A fitted model's guesses for known or invented materials (not calculations).

According to ML-r2SCAN, SrSc16Rh8Au7 (space group #11) has an optical absorption per unit volume of a small spherical particle in water between 700 and 1350 nm of 6.28 μm²/μm³.

According to ML-r2SCAN, Ba2(BO3)Cl (space group P-3m1) has an average sound velocity of 2.46 km/s.